These calculated values have been blurred a little, so none is exact

Mg on Ga's site next to Zn on Ga's site in wurtzite GaN was studied in approximate HSE06, where its location of ε(0/-1) above the valence band edge equals 0.74 eV.
The In_Si-Pt_Si complex in silicon was studied in approximate HSE06, where its energy lowering upon pairing, In_Si(-1) + Pt_Si(+1) → In_Si–Pt_Si(0) equals 1.15 eV.